Surrogate-model predictions

At the estimated r2SCAN+rVV10 level, hexagonal Pd2Ge(11-21) grown on monoclinic Ta6S(001) shows a work of separation per unit area of 4.34 J m-2.

According to estimated r2SCAN+rVV10, tetragonal AgIn5Se8(001) grown on cubic LaP(100) has a work of separation per unit area of 0.79 J m-2.

According to estimated r2SCAN+rVV10, cubic BP(110) grown on cubic KMgH3(110) has a work of separation per unit area of 1.93 J m-2.

According to estimated r2SCAN+rVV10, cubic LaZn(110) grown on hexagonal LiO(11-20) (remark: this method failed a lab check: work of separation) has a work of separation per unit area of 5.69 J m-2.

According to estimated r2SCAN+rVV10, cubic LaMg3(100) grown on rhombohedral BaSnF6(10-10) (remark: this method failed a lab check: work of separation) has a work of separation per unit area of 2.16 J m-2.

According to estimated r2SCAN+rVV10, P4132 Nb3Al2C(100) on Pnna GeAsSe(001) (remark: this method failed a lab check: work of separation) has a work of separation per unit area of 1.67 J m-2.

According to estimated r2SCAN+rVV10, cubic PbS(110) grown on tetragonal BAsO4(100) has a work of separation per unit area of 0.34 J m-2.

At the estimated r2SCAN+rVV10 level, Ce(111) on SiC(11−20) (4H structure) (remark: this method failed its lab check) shows an interface separation energy of 3.17 J m-2.

At the estimated r2SCAN+rVV10 level, the Pd(001)/4H-type SiC(10−10) interface (remark: this method failed its lab check) shows an interface separation energy of 3.53 J m-2.

According to estimated r2SCAN+rVV10, Pd(001) on ThO2(111) (fluorite structure) (remark: this method failed a lab check: a work of adhesion's change between two substrates) has an interface separation energy of 1.37 J m-2.

According to estimated r2SCAN+rVV10, the Au(001)/Si-ended Ti3SiC2(0001) interface (remark: this method has passed no lab check, and failed one on pairs that react) has an interface separation energy of 2.68 J m-2.

At the estimated r2SCAN+rVV10 level, Fm-3m Co(110) on F-43m InAs(110) (remark: this method failed a lab check: work of separation) shows a work of separation per unit area of 2.38 J m-2.

According to estimated r2SCAN+rVV10, cubic Ir(100) grown on tetragonal Cu2WS4(001) (remark: this method failed a lab check: work of separation) has a work of separation per unit area of 1.95 J m-2.

According to estimated r2SCAN+rVV10, the Cu3Au(111)/KBr(001) interface (remark: this method failed a lab check: a work of adhesion's change between two substrates) has an interface separation energy of 0.45 J m-2.

According to estimated r2SCAN+rVV10, tetragonal MoO2(101) grown on cubic Cu3Au(110) has a work of separation per unit area of 1.86 J m-2.

At the estimated r2SCAN+rVV10 level, P6222 CrSi2(10-10) on Fm-3m CsH(110) shows a work of separation per unit area of 1.48 J m-2.